# Neural-network predictions for real and hypothetical materials

formula & space group & system & method & remark & result \\
\hline
glassy Ga₃₅.₄Zn₅.₈O₅₈.₈ & - & - & ML-DFT (r2SCAN) & a learned potential made the glass & static dielectric constant ε0 11.4 \\
SrBe2N2 & I4/mcm & at 300 K & ML-DFT (r2SCAN) & - & lattice thermal conductivity κl in the absence of isotopic disorder 16.1 W m-1 K-1 \\
CuGd2O4 & Fd-3m & O vacancy & ML-r²SCAN with HSE06 band edges & further charges may be stable & donor level (+1/0) above Ev 1.94 eV \\
Pd₂₅Ge₉ & P3̄ & - & ML-r²SCAN+rVV10 & - & estimated VBM–CBM gap 0.00 eV \\
hexagonal pentatitanium trisilicide (101̄0) contact to orthorhombic GeAsSe(001) & - & - & ML-r²SCAN+rVV10 with HSE06 band edges & this method failed a lab check & Schottky barrier height for electrons 1.32 eV \\
Mg2Au on ZnSe(110) & - & - & ML-DFT (r2SCAN) & - & interfacial energy -0.06 J m⁻² \\
Sr4Be2VTe23C2 & C2 & - & ML-DFT (r2SCAN) & - & B0 20.8 GPa \\
Im-3m Na(110) on P63/mmc GaSe(0001) & - & - & ML-r²SCAN+rVV10 & this method failed a lab check & separation work 0.37 J m⁻² \\
glassy GeTeSe (atomic ratio Ge:Te:Se = 16:9:75) & - & - & ML-r²SCAN+D3 & a learned potential made the glass & estimated band gap excluding tail states 1.59 eV \\
glassy GeSiAsSeS (atomic ratio Ge:Si:As:Se:S = 7:9:14:53:17) & - & - & ML-r²SCAN+D3 & a learned potential made the glass & estimated band gap excluding tail states 1.97 eV \\
glassy Hf₂₄.₆Zr₁₃.₈O₃₁.₄N₃₀.₂ & - & - & ML-r²SCAN+rVV10 & a learned potential made the glass & Young's modulus 160 GPa \\
Ba4SrH10 & R-3m & (11-23) surface & ML-DFT (r2SCAN) & - & surface energy per unit area 0.41 J m⁻² \\
BaMg₂O₃ & Cmc2₁ & - & ML-HSE06 with spin-orbit coupling where it matters, over all directions & - & me* 0.46 m_e \\
Sr5O3 & Cmcm & (310) surface & ML-DFT (r2SCAN) & - & vacuum work function 2.49 eV \\
melt-quenched amorphous CoMoB (atomic ratio Co:Mo:B = 61:5:34) & - & - & ML-DFT (r2SCAN) & a learned potential made the glass & ΔE_form -0.02 eV atom⁻¹ \\
monolayer α-In2Se3 (tetrahedral In down) on ZrTe2 & - & - & ML-r²SCAN+rVV10 with HSE06 band edges & this method failed a lab check & Schottky barrier height for electrons 1.02 eV \\
Se5Ru4Si4 & I4/m & Se and Ru on each other's sites, charge: 0 & ML-DFT (r2SCAN) & - & total energy change on exchanging the positions of two nearby atoms 4.18 eV \\
Pt3Sr on amorphous ZrO2 & - & - & ML-DFT (r2SCAN) & a learned potential made the glass & work of adhesion Wad for rigid separation 2.09 J m⁻² \\
glassy GeSbTeS (atomic ratio Ge:Sb:Te:S = 12:51:19:18) & - & - & ML-DFT (r2SCAN) & a learned potential made the glass & static dielectric constant ε0 36.7 \\
tetragonal zirconium silicon selenide (001)/rhombohedral barium titanate (112̄0) stack & - & - & ML-r²SCAN+rVV10 & this method failed a lab check & separation work 0.40 J m⁻² \\
titanium hydride on SiGe(001) & - & - & ML-DFT (r2SCAN) & - & interfacial energy 1.13 J m⁻² \\
SrSe3O7 & Cm & - & ML-r²SCAN, without spin-orbit coupling, averaged at 300 K, over all directions & - & mean hole effective mass mh* 4.8 m_e \\
ordered Hf₀.₂₅Zr₀.₇₅Si(010) surface & Pm & - & ML-r²SCAN+rVV10 & - & surface energy per unit area 2.13 J m⁻² \\
MnPSe₃ & C2/m & - & ML-r²SCAN+rVV10 & - & B0 29.1 GPa \\